formula	functional	remark	conduction band offset of the second layer with respect to the first layer [eV]
AlAs/AlSb0.8125As0.1875 heterojunction on GaAs(001)	ML-HSE06 with spin–orbit coupling	this method failed a lab check	-0.11
Ge/Al0.5625Ga0.4375As on GaAs(110)	ML-HSE06 with spin–orbit coupling	this method failed a lab check	0.28
Zn0.5Cd0.5Se/Si on Ge(110)	ML-HSE06 with spin–orbit coupling	this method failed a lab check	0.00
In0.5Ga0.5As0.5P0.5/In0.25Al0.75As on GaAs(001)	ML-HSE06 with spin–orbit coupling	this method failed a lab check	0.29
Ga0.625Al0.375As/GaAs heterojunction on Si0.25Ge0.75(110)	ML-HSE06 with spin–orbit coupling	this method failed a lab check	-0.26
In0.1875Ga0.8125As0.3125Sb0.6875/In0.1875Al0.0625Ga0.75Sb heterojunction on AlP0.375Sb0.625(001)	ML-HSE06 with spin–orbit coupling	this method failed a lab check	0.28
Ga0.5Al0.5Sb/ZnTe heterojunction on Zn0.75Cd0.25Te(001)	ML-HSE06 with spin–orbit coupling	this method failed a lab check	0.20
Hg0.1875Cd0.8125Se0.125Te0.875/Cd0.875Hg0.125Te heterojunction on CdTe(001)	ML-HSE06 with spin–orbit coupling	this method failed a lab check	0.21
GaSb/Zn0.5Cd0.1875Mg0.3125Te heterojunction on GaSb(001)	ML-HSE06 with spin–orbit coupling	this method failed a lab check	0.54
InP0.6875As0.3125/MgSe0.75S0.25 heterojunction on In0.5Ga0.5As(001)	ML-HSE06 with spin–orbit coupling	this method failed a lab check	0.93
Sn0.125Ge0.875/ZnSe0.625S0.375 heterojunction on ZnS0.1875Se0.8125(001)	ML-HSE06 with spin–orbit coupling	this method failed a lab check	0.28
In0.1875Al0.8125As0.5P0.5/GaSb0.1875As0.8125 heterojunction on AlAs0.875Sb0.125(001)	ML-HSE06 with spin–orbit coupling	this method failed a lab check	-0.12